Values estimated by a neural network for possibly hypothetical materials (not simulated directly):

## La-Rh-Pd-Zn compound LaRhPdZn (F4̄3m, no. 216)
ML-r2SCAN meta-GGA results
free-carrier plasma frequency: 4.1 eV